Machine-learning estimates for possibly hypothetical materials (not calculations).

We ran ML-DFT (r2SCAN) on AgRu on amorphous Al2O3 (remark: a learned potential made the glass) and found that its unrelaxed work of separation is 0.58 J/m².

When cubic Ra<sub>2</sub>Hf<sub>2</sub>Si<sub>3</sub>O<sub>12</sub> (P2<sub>1</sub>3) is calculated with ML-DFT (r2SCAN), the predicted band gap is 5.28 eV.

When the interface of β-Al<sub>1.25</sub>Ga<sub>0.75</sub>O<sub>3</sub> with β-Ga<sub>2</sub>O<sub>3</sub>, coherently strained to (001)-oriented β-Al<sub>0.5</sub>Ga<sub>1.5</sub>O<sub>3</sub> is calculated with an ML model of a dielectric-dependent hybrid+SOC (remark: this method failed a lab check), the hole barrier from the first layer into the second is -0.19 eV.

When the (001) surface of RbY2Au4 (I4/mmm) is calculated with an ML model of the study of adsorption in HSE06+D4 (starting from r²SCAN's structures), the adsorption energy of OH by HSE06+D4 is -0.63 eV.

When the ZrSiTe–1L-MoSSe (S side down) interface is calculated with ML-r²SCAN+rVV10, the unrelaxed work of separation is 0.29 J/m².

When glassy Ge-S-Se-Si (35 at.% S, 16 at.% Se and 3 at.% Si, balance Ge) is calculated with ML-r²SCAN+rVV10 (remark: a learned potential made the glass), the density is 3.90 g/cm³.

We ran ML-r²SCAN+rVV10 on the Ti<sub>2</sub>CCl<sub>2</sub>–1L-MoTe<sub>2</sub> interface and found that its unrelaxed work of separation is 0.27 J/m².

When glassy B<sub>0.508</sub>C<sub>0.136</sub>N<sub>0.356</sub>:H (41 at.% H, density 1.897 g/cm³) is calculated with ML-DFT (r2SCAN) (remark: a learned potential made the glass), the static dielectric constant is 5.45.